Machine-learning estimates, not calculations

Calculations on W substituting for Hf beside a Te_O substitution in monoclinic HfO2 with ML-estimated HSE06 (remark: shallow levels aren't counted) yield a +4/+2 level relative to the VBM of 1.37 eV.
With ML-predicted HSE06, we obtain for Be on the Si site beside As replacing a C atom in 3C-SiC (remark: shallow levels aren't counted) a transition level above valence band (+1/0) of 0.27 eV.